Source of all values: a machine-learned model estimating the named method's output, not calculations or measurements. Some random noise has been added.

We report the ML-r²SCAN+rVV10 work of separation (relaxed, with the impurity staying on whichever surface gives the lower energy) for C49-type TiSi2 (001) coated with Au (111), with 6.7 atoms/nm² of P at the boundary (remark: this method has passed no lab check, and failed one on pairs that react) as 1.3 J m⁻².
[ML-r2SCAN] The interfacial work of separation (both surfaces relaxed, impurity retained by the one that binds it more strongly) for W (110) on ZrC (001) with Mg at a coverage of 0.58 ML trapped beneath the film (remark: not checked against measurements) is about 2.1 J m⁻².
For YTaO4 (010) coated with Pd (001), with an amount of N equivalent to 0.43 ML at the boundary (remark: this method failed a lab check: a work of adhesion's change between two substrates), the relaxed film-substrate work of separation expected from ML-r²SCAN+rVV10 is 0.6 J m⁻².
Estimated relaxed separation work (lower of the values for leaving the impurity on the film or on the substrate) for Au (111) deposited over 13.7 atoms of Mn per square nanometre on baddeleyite-type ZrO2 (001) (remark: this method failed a lab check: a work of adhesion's change between two substrates) (ML-r²SCAN+rVV10): about 2.20 J m⁻².
ML-r²SCAN+rVV10 relaxed separation work for an interface holding 1.6e14 H atoms per square centimetre between Cu (111) and B-terminated ZrB2 (0001) (remark: this method has passed no lab check, and failed one on pairs that react): about 3.8 J m⁻².
Checked the ML-r2SCAN relaxed adhesion energy (work per area to split the interface, minimized over which surface keeps the impurity) for the Rh (111)/O-terminated PdCoO2 (0001) junction incorporating B at an areal density of 12.5 nm^-2 (remark: not checked against measurements) and got about 3.7 J m⁻².
Property: relaxed adhesion energy (work per area to split the interface, minimized over which surface keeps the impurity); system: Ni (111) on Bi2O3 (-101) with an amount of C equivalent to 0.42 ML trapped beneath the film (remark: not checked against measurements); ML-r2SCAN value: 0.9 J m⁻².
We report the ML-r²SCAN+rVV10 impurity-modified work of separation for Ag (111) deposited over N at a coverage of 1/3 ML on Ni2B (112) (remark: this method has passed no lab check, and failed one on pairs that react) as 1.8 J m⁻².
According to ML-r2SCAN, the relaxed work of separation (cost per unit area of detaching the film, with the impurity on the more favourable face) for TaSi2 (0001) coated with Cu (001), with 10.2 P atoms per square nanometre at the boundary (remark: not checked against measurements) equals about 2.0 J m⁻².
Modelling Pd (111) on Pt-terminated PtCoO2 (0001) with 1.0e15 atoms/cm² of O trapped beneath the film (remark: this method has passed no lab check, and failed one on pairs that react) with ML-r²SCAN+rVV10, one finds that the work of separation (relaxed, with the impurity staying on whichever surface gives the lower energy) is 3.0 J m⁻².
This section concerns the Ni (001)/rutile-type TiO2 (110) boundary decorated with 11.8 O atoms per square nanometre (remark: not checked against measurements), whose relaxed separation work (lower of the values for leaving the impurity on the film or on the substrate) in ML-r2SCAN is about 0.6 J m⁻².
This section concerns the Tl (0001)/TiC (001) boundary decorated with Mn impurities at 1.1e15 cm⁻² (remark: this method has passed no lab check, and failed one on pairs that react), whose relaxed work of separation (impurity left on the energetically preferred surface) in ML-r²SCAN+rVV10 is 2.1 J m⁻².
This section concerns Ti-terminated Ti2SC (0001) coated with Au (111), with a sheet density of 1.1e15 F atoms per cm² at the boundary (remark: not checked against measurements), whose work of separation in ML-r2SCAN is 0.07 J m⁻².
The ML-r2SCAN value of the work of separation (relaxed separated slabs minus the joined interface, per unit area, with the impurity on its preferred side) for an overlayer of Zn (0001) on rutile-type TiO2 (110) with N at an areal density of 10.5 nm^-2 at the buried interface (remark: not checked against measurements) is 0.41 J m⁻².
Within ML-r2SCAN, the interfacial work of separation for Mg (0001) on V-terminated V3Si (001) with a sheet density of 1.1e15 P atoms per cm² trapped beneath the film (remark: not checked against measurements) comes to about 1.2 J m⁻².
The short answer is that the ML-r2SCAN film-substrate work of separation (including relaxation, with the impurity remaining on the surface where it is more stable) for HfSiO4 (101) coated with Cu (111), with 11.4 Cl atoms per square nanometre at the boundary (remark: not checked against measurements) is 0.3 J m⁻².
Q: What is the ML-r²SCAN+rVV10 work of adhesion (energy per area to part the interface into relaxed surfaces, leaving the impurity where the energy is lower) for a film of Rh (001) on BaWO4 (001) with P impurities at 9.5e14 cm⁻² at the interface (remark: this method failed a lab check: a work of adhesion's change between two substrates)? A: 0.4 J m⁻².
